Estimates for ideal, clean interfaces

crystal  theory  remark  ideal work of separation [J/m^2]
FeCo (110) on LaCu2 (10-11)  ML-predicted r²SCAN+rVV10  -  3
Ru2B3 (10-10) on Au (110)  ML-predicted r²SCAN+rVV10  -  3.1
A15 W (111) on Ti2N (110)  ML-predicted r²SCAN+rVV10  -  5.4
Mo (111) on Sc5Si3 (0001)  ML-predicted r²SCAN+rVV10  -  4.2
BaAg2 (121) on MgNb2O6 (100)  ML-predicted r²SCAN+rVV10  this method failed a lab check: work of separation  1.8
Pt2Si (112) on cubic La2O3 (110)  ML-predicted r²SCAN+rVV10  this method failed a lab check: work of separation  1.5
ZrSi (010) on WC (10-10)  ML-predicted r²SCAN+rVV10  -  3.8
CdTe (100) on AlTaO4 (010)  ML-predicted r²SCAN+rVV10  -  0.6